Values estimated by a neural network:

Task: estimate the ML-r2SCAN+rVV10 result for trigonal Bi$_{2}$Mg$_{5}$S$_{8}$ in P$\bar{3}$m1.
Answer: formation energy -1.25 eV per atom

Task: estimate the ML-r2SCAN+rVV10 result for the (10-14) surface of MgZnTeSe in R3m.
Answer: ionization potential 5.60 eV